Estimated by a model fitted to DFT

According to ML-predicted r2SCAN+rVV10, a Pm-3m Pd3Sn(111)/P4/mmm Ba2Nb5O9(001) stack has an interfacial work of separation of 1.44 J m-2.
At the ML-predicted r2SCAN+rVV10 level, a Fm-3m Rh2P(100)/F-43m GaAs(100) stack (remark: this method failed a lab check: work of separation) shows an interfacial work of separation of 3.69 J m-2.
According to ML-predicted r2SCAN+rVV10, Ce(001) on C(001) (diamond structure) (remark: this method failed its lab check) has an interfacial work of separation of 3.81 J m-2.
At the ML-predicted r2SCAN+rVV10 level, a P-31c Ti3O(0001)/Cmcm BaPd(010) stack shows an interfacial work of separation of 2.11 J m-2.
According to ML-predicted r2SCAN+rVV10, the CuZn(110)/LaAlO3(10−10) (rhombohedral perovskite type) interface (remark: this method failed a lab check: a work of adhesion's change between two substrates) has an interfacial work of separation of 0.82 J m-2.
At the ML-predicted r2SCAN+rVV10 level, a P2_1/m HfTe3(001)/R-3m Y2C(10-14) stack shows an interfacial work of separation of 1.84 J m-2.
According to ML-predicted r2SCAN+rVV10, a Fm-3m Cu(110)/R-3m Sb(0001) stack has an interfacial work of separation of 1.35 J m-2.
At the ML-predicted r2SCAN+rVV10 level, a Pnma IrGe(001)/C2/c ZnSiO3(110) stack (remark: this method failed a lab check: work of separation) shows an interfacial work of separation of 0.96 J m-2.
According to ML-predicted r2SCAN+rVV10, an I4/mcm Co2B(101)/Fm-3m Rb2O(110) stack (remark: this method failed a lab check: work of separation) has an interfacial work of separation of 1.23 J m-2.
At the ML-predicted r2SCAN+rVV10 level, the Cu3Au(111)/LaAlO3(11−20) (rhombohedral perovskite type) interface (remark: this method failed a lab check: a work of adhesion's change between two substrates) shows an interfacial work of separation of 1.06 J m-2.
At the ML-predicted r2SCAN+rVV10 level, a F-43m GaAs(110)/R-3m GaGeTe(0001) stack shows an interfacial work of separation of 0.22 J m-2.
According to ML-predicted r2SCAN+rVV10, P3121 Se(10-10) on P4mm PbTiO3(100) has an interfacial work of separation of 0.42 J m-2.